| Crystal | Space group | System | Functional | Remark | Result |
|---|---|---|---|---|---|
| stack with a mixed oxide of titanium (75%) and calcium (25%) between amorphous SiO$_2$ and amorphous HfO$_2$ | - | - | ML-r2SCAN | a learned potential made the glass; this method failed a lab check; the HfO2 is largely crystalline | threshold voltage shift ΔV$_{th}$ -0.266 V |
| InPtMg$_2$La | I4mm, #107 | - | ML-r2SCAN | - | plasma frequency 4.91 eV |
| gallium | I4/mmm, #139 | isolated S impurity | ML-r2SCAN | - | solution energy E$_{sol}$ (elemental solute reference) 0.49 eV |
| Fd-3m La2Sn2O7(100) on P42/mnm TiO2(100) | - | - | ML-r²SCAN+rVV10 with HSE06 band edges | - | valence band step from the substrate to the film -0.24 eV |
| Ca$_{16}$AuTm$_2$(10-11) | R3m, #160 | - | ML-r2SCAN | - | surface formation energy 0.54 J m⁻² |
| ScPd2In2 | P-3m1 | - | ML-r2SCAN | - | rigidity modulus 45.8 GPa |
| P63/mmc Ta4AlC3(0001) on Pnma Sr2Sn(100) | - | - | ML-r²SCAN+rVV10 | this method failed a lab check | work of separation (WoS) 1.49 J m⁻² |
| gamma-magnesium orthogermanate | - | Mg-site Na | ML-DD-RSH-CAM | further charges may be stable | acceptor ionization energy (0/-1) 2.57 eV |
| interface of SiGe (87.5% Ge) with In$_{0.3125}$Al$_{0.1875}$Ga$_{0.5}$As (substrate: AlAs$_{0.6875}$Sb$_{0.3125}$(001)) | - | - | ML-HSE06 + SOC | this method failed a lab check | valence band step from the second layer to the first layer 0.66 eV |
| amorphous Ta$_{0.55}$Sr$_{0.24}$Si$_{0.21}$O$_{2.035}$ | - | - | ML-HSE06 | a learned potential made the glass | predicted gap with tail states 4.91 eV |
| TiCu$_3$O$_4$ | Pnnm, #58 | - | ML-r²SCAN+U | - | α$_V$/3 at 300 K 8.1 ppm/°C |
| NdLiTe$_2$(10-14) | R-3m, #166 | from the bulk band edges | ML-r²SCAN+rVV10 | 4f levels left out | ionization energy 4.96 eV |
| ZrHfHg$_2$O$_6$(001) | P-1, #2 | - | ML-r2SCAN | - | ionization energy 6.55 eV |
| Ru host with Sb solute at T = 750 K | - | - | ML-r2SCAN | - | GB segregation free energy -0.76 eV |
| Cd$_2$ZnO$_3$ | Cmc2$_1$, #36 | - | ML-HSE06 | - | heat of formation -1.18 eV atom⁻¹ |
| InFe$_3$Nb$_2$(11-22) | P6$_3$/mmc, #194 | - | ML-r2SCAN | - | surface formation energy 2.14 J m⁻² |
| interface of AlAsSb (12.5% Sb) with InAlAs (25% In) (substrate: GaAs(001)) | - | - | ML-HSE06 + SOC | this method failed a lab check | conduction band step from the first layer to the second layer 0.11 eV |
| P213 CoSi(100) on I4/mcm TlInTe2(100) | - | - | ML-r²SCAN+rVV10 with HSE06 band edges | this method failed a lab check | Schottky barrier height for electrons 0.11 eV |
| Zn(0001) on BaWO4(101) (scheelite structure) | - | - | ML-r²SCAN+rVV10 | this method failed a lab check | interfacial cleavage energy 0.46 J m⁻² |
| MgAg2Au | I4/mmm | (103) surface | ML-RPBE | - | *OH adsorption energy ΔE from RPBE -0.46 eV |
| stack with a mixed oxide of terbium (75%) and lanthanum (25%) between amorphous SiO$_2$ and amorphous HfO$_2$ | - | - | ML-r2SCAN | a learned potential made the glass; this method failed a lab check; the HfO2 is largely crystalline | threshold voltage shift ΔV$_{th}$ -0.477 V |
| tetragonal IrO$_2$(100) on top of orthorhombic Cu$_3$Al(001) | - | - | ML-r²SCAN+rVV10 | this method failed a lab check | work of separation (WoS) 3.15 J m⁻² |
| crystalline Mo$_3$SiN$_4$ in contact with a-Al$_2$O$_3$, interfacial oxygen 7 nm⁻² | - | - | ML-r2SCAN | a learned potential made the glass | work per unit area to separate the interface without relaxation 3.18 J m⁻² |
| β-Al0.5Ga1.5O3/β-Al0.25In0.25Ga1.5O3 on β-Al0.25Ga1.75O3(−201) | - | - | an ML model of a dielectric-dependent hybrid + SOC | this method failed a lab check | conduction band step from the first layer to the second layer -0.26 eV |